crystal	space group	functional	remark	result
TiTa2VS2	P3m1	ML-r²SCAN	-	states at Fermi level 0.486 per eV per atom
YIn deposited on InAlAs2(001)	-	ML-r2SCAN with HSE06 band edges	this method failed a lab check	hole barrier 1.20 eV
Sc6AlBi	P4/mmm	ML-r²SCAN	-	highest plasma frequency 2.79 eV
ZrTeS4	P2/m	ML-r2SCAN+rVV10	-	minimum lattice thermal conductivity 0.588 W/(m K)